# Properties predicted by machine learning for real and hypothetical materials

At the ML-HSE06 level, Po3Sb in #123 shows a predicted E_g of 0.00 eV. At the ML-G0W0 with spin-orbit coupling level, PbTh2O6 in #68 shows a predicted E_g of 3.01 eV. According to ML-HSE06, Ir3AgS6 in #193 has a predicted E_g of 0.00 eV. At the ML-HSE06 level, AuFe16Ga3Mn4 in #216 shows a predicted E_g of 0.00 eV.